Rough figures, taken from calculations and perturbed at random.

The unrelaxed work of separation that approximate r²SCAN assigns to Al2O3 covered by Au3W (remark: a learned potential made the glass) is 0.28 J/m².
If approximate r2SCAN+rVV10 with HSE06 band edges is used for tetragonal Sr3Ti2O7(001) with a kesterite Cu2ZnSnS4(100) overlayer, the resulting valence offset (film less substrate) is -0.62 eV.
If approximate r2SCAN with HSE06 band edges is used for the Tb/AlN(0001) interface (remark: this method failed its lab check; 4f levels left out), the resulting hole barrier is about 4.1 eV.
Here the binding energy (positive if they attract) (Ga_As(+1) + Mg_Ga(-1) + 3 h⁺ → Ga_As–Mg_Ga(+3)) for the Ga-Mg pair (Ga_{As}–Mg_{Ga}) in gallium(III) arsenide is given by approximate HSE06 as about 0.7 eV.
Estimated binding energy (positive if they attract) (between neutral defects) for Zr on Hf's site next to a vacancy of O in HfO2 (Pca21) (approximate HSE06): 0.0 eV.
The entry for the cubic ZrIr3(100)/rock-salt LiF(100) contact (remark: this method failed a lab check: a barrier's change between two metals on one substrate) records the approximate r2SCAN+rVV10 with HSE06 band edges hole barrier as 6.57 eV.
